Estimates, from a fitted model

Table. ML-estimated transverse sound velocity [km/s].
RbCdAlTe₃ | 1.5
BeCd5Te5Se | 1.7
Ba₁₃Si₆Ge₈As₂₂ | 2.2
Ni₂ZnSb₂Rh | 2.4